Calculated results with some random noise added

Compound & System & Functional & Remark & Result \\
\hline
β-Ga2O3 & mobile interstitial Ta with charge +3 & approximate r2SCAN & In r2SCAN a form with the displaced host atom further from the guest, or the host further rearranged, lies up to 0.5 eV below the lowest compact form & energy barrier for diffusion (excluding formation) (along [0 0 1]) 1.67 eV \\
rutile GeO2 & Ag_int, q = +1 & approximate HSE06 & - & migration barrier (along [0 0 1]) 0.13 eV \\